Estimated by a model fitted to DFT

Calculations on Ti in place of one Ga atom beside Br in place of one As atom in In0.5Ga0.5As, with In and Ga in alternate (001) planes (the real alloy is mostly random) with ML-HSE06 (remark: shallow levels aren't counted) yield a position of the +3/+1 level above the VBM of 0.37 eV.
Calculations on N at a Si site paired with Y substituting for Si in diamond cubic Si in Fd-3m with estimated HSE06 (remark: shallow levels aren't counted) yield a 0/-1 level relative to the VBM of 1.02 eV.
With ML-predicted HSE06, we obtain for Cu on Ga's site next to Li on Ga's site in zinc-blende GaAs (remark: shallow levels aren't counted) a (-2/-3) level measured from the valence band maximum of 0.77 eV.
With ML-HSE06, we obtain for the first-neighbour pair formed by one Ge atom in place of a host Be atom and the Zr-on-Be substitution in bromellite (BeO) (remark: shallow levels aren't counted) a ε(-2/-3) above the valence band maximum of 9.26 eV.
Calculations on a complex of a P_Zr substitution and a F_i interstitial in monoclinic ZrO2 in P21/c with surrogate HSE06 (remark: shallow levels aren't counted) yield a +1/0 ionization level above the VBM of 1.04 eV.
With surrogate HSE06, we obtain for Sb on In's site next to Sn on In's site in zinc-blende InP in F-43m (remark: shallow levels aren't counted) a transition level for +3/+2 relative to the VBM of 0.54 eV.
Calculations on a pair made of a Mg dopant on a Si site and an interstitial vanadium atom in 4H-silicon carbide with estimated HSE06 hybrid DFT (remark: shallow levels aren't counted) yield a transition level above valence band (+2/+1) of 0.15 eV.
With surrogate HSE06, we obtain for the nearest-neighbour pair of the Nb_Hf substitutional defect and Ti on the Hf sublattice in monoclinic HfO2 (remark: shallow levels aren't counted) a ε(-2/-3) referenced to the valence band edge of 5.49 eV.
With ML-predicted HSE06, we obtain for Al substituting for Ga next to a Fe interstitial in crystalline InGaZnO4, with Ga and Zn ordered in rows (remark: shallow levels aren't counted) a ε(+1/0) − E_V of 2.87 eV.
Calculations on the P_O-W_Zr complex in HfZrO4 in Pc (an ordered alloy) with surrogate HSE06 (remark: shallow levels aren't counted) yield a ε(+7/+5) referenced to the valence band edge of 1.76 eV.
Calculations on the Zn_Hf-V_Hf complex in hafnon (HfSiO4) with ML-HSE06 (remark: shallow levels aren't counted) yield a transition level for -4/-6 relative to the VBM of 2.78 eV.
Calculations on a N atom occupying an O site paired with an extra, interstitial Co atom in rutile GeO2 with estimated HSE06 (remark: shallow levels aren't counted) yield a ε(+3/+2) above the valence band maximum of 0.27 eV.
Calculations on N occupying one O site next to Mn at a site normally held by Al in sapphire (Al2O3) with ML-estimated HSE06 (remark: shallow levels aren't counted) yield a transition level above valence band (-2/-3) of 8.09 eV.
With estimated HSE06, we obtain for substitutional Be on the Ti site next to interstitial Ti in rutile TiO2 (remark: shallow levels aren't counted) a location of ε(+1/0) above the valence band edge of 3.03 eV.
Calculations on C on O's site next to a vacancy of O in A-type La2O3 with surrogate HSE06 (remark: shallow levels aren't counted) yield a location of ε(-2/-4) above the valence band edge of 5.24 eV.
Calculations on Cu occupying one Sn site paired with Ga on the Sn sublattice at nearest-neighbour distance in romarchite (SnO) with ML-HSE06 (remark: shallow levels aren't counted) yield a (0/-1) level measured from the valence band maximum of 0.49 eV.